Estimated by a model fitted to DFT

Q: What does surrogate DFT-HSE06 give for a substitutional Lu impurity at the Hf site neighboring interstitial vanadium in HfO2 (Pca21)?
A: The E_bind (Lu_Hf^-1 + vanadium_i^0 → (Lu_Hf-vanadium_i)^-1, > 0 is attractive) is 0.23 eV.